Nb2V4W5 (P-1) | ML-r²SCAN | electrical resistivity at 300 K: 15.2 μΩ-cm
Ta2PtSb (Fm-3m) | ML-r²SCAN | electrical resistivity at 300 K: 54 μΩ-cm
PdSb3 (Pc) | ML-r²SCAN | electrical resistivity at 300 K: 42.2 μΩ-cm
Ru3In3Mg2Y7La2 (Pm) | ML-r²SCAN | electrical resistivity at 300 K: 137 μΩ-cm
CoFeMnSi (P42/mmc) | ML-GGA-PBEsol | electrical resistivity at 300 K: 39.1 μΩ-cm
LaY5Ge3H9 (P-62m) | ML-r²SCAN | electrical resistivity at 300 K: 50 μΩ-cm
ZnScGe (Pnma) | ML-r²SCAN | electrical resistivity at 300 K: 37.3 μΩ-cm
Mn17ZrSc (I4mm) | ML-r²SCAN | electrical resistivity at 300 K: 128 μΩ-cm
Zr5AlSi2Bi (C2/c) | ML-GGA-PBEsol | electrical resistivity at 300 K: 65 μΩ-cm
ZnCu2Ba (R-3m) | ML-r²SCAN | electrical resistivity at 300 K: 18.3 μΩ-cm
Fe3Ge (Pmmn) | ML-r²SCAN | electrical resistivity at 300 K: 21.6 μΩ-cm
ZrNbMo (I4mm) | ML-r²SCAN | electrical resistivity at 300 K: 33.2 μΩ-cm
Hf4Si3N (Pm-3m) | ML-r²SCAN | electrical resistivity at 300 K: 35.0 μΩ-cm
ordered Mg0.25Zn0.5Cd0.25 (Fm-3m) | ML-r²SCAN | electrical resistivity at 300 K: 6.2 μΩ-cm
AuZn2 (Fm-3m) | ML-PBEsol+SOC | electrical resistivity at 300 K: 8.4 μΩ-cm
Sc2ZnIr5Ru5 (Imm2) | ML-r²SCAN | electrical resistivity at 300 K: 47 μΩ-cm